{"compound": "tetragonal molybdenum dioxide (100) contact to silica (101) (P4₁2₁2)", "method": "ML-r2SCAN+rVV10 with HSE06 band edges", "remark": "this method failed a lab check", "n-type barrier height [eV]": 3.57}
{"compound": "C15 LuIr₂ (100) contact to orthorhombic Ba₂ZnBi₂ (010)", "method": "ML-r2SCAN+rVV10 with HSE06 band edges", "remark": "this method failed a lab check", "n-type barrier height [eV]": 0.21}
{"compound": "tetragonal Ti₅Si₄ (100) contact to antifluorite potassium telluride (110)", "method": "ML-r2SCAN+rVV10 with HSE06 band edges", "remark": "this method failed a lab check", "n-type barrier height [eV]": 0.58}
{"compound": "orthorhombic TaNi₃ (010) contact to C-type dysprosium oxide (110)", "method": "ML-r2SCAN+rVV10 with HSE06 band edges", "remark": "this method failed a lab check; 4f levels left out", "n-type barrier height [eV]": 1.44}
{"compound": "cubic tantalum nitride (100) contact to monoclinic niobium pentoxide (001)", "method": "ML-r2SCAN+rVV10 with HSE06 band edges", "remark": "this method failed a lab check", "n-type barrier height [eV]": 0.32}
{"compound": "α-Ga (001) contact to cubic lithium sulfide (111)", "method": "ML-r2SCAN+rVV10 with HSE06 band edges", "remark": "this method failed a lab check", "n-type barrier height [eV]": 1.87}
{"compound": "cubic scandium trialuminide (111) contact to trigonal SrMg₂N₂ (101̄1), fit 3", "method": "ML-r2SCAN+rVV10 with HSE06 band edges", "remark": "this method failed a lab check", "n-type barrier height [eV]": 1.59}
{"compound": "Fm-3m Au(110) on R-3 CaSnO3(01-12)", "method": "ML-r2SCAN+rVV10 with HSE06 band edges", "remark": "this method failed a lab check", "n-type barrier height [eV]": 1.81}
{"compound": "tetragonal tungsten disilicide (001) contact to monoclinic hafnium trisulfide (001)", "method": "ML-r2SCAN+rVV10 with HSE06 band edges", "remark": "this method failed a lab check", "n-type barrier height [eV]": 0.26}
{"compound": "tetragonal Y₂BiO₂ (001) contact to cubic Sc₄C₃ (110)", "method": "ML-r2SCAN+rVV10 with HSE06 band edges", "remark": "this method failed a lab check", "n-type barrier height [eV]": 0.79}
{"compound": "NaCl-type ThGe (100) contact to paraelectric barium aluminate (0001)", "method": "ML-r2SCAN+rVV10 with HSE06 band edges", "remark": "this method failed a lab check", "n-type barrier height [eV]": 1.15}
{"compound": "Pa-3 PdAs2(100) on P-1 Ca2V2O7(001)", "method": "ML-r2SCAN+rVV10 with HSE06 band edges", "remark": "this method failed a lab check", "n-type barrier height [eV]": 0.89}